Task: estimate the ML-r2SCAN result for a Co gate on amorphous HfO2 (remark: a learned potential made the glass; this method failed a lab check).
Answer: Φm,eff 4.29 eV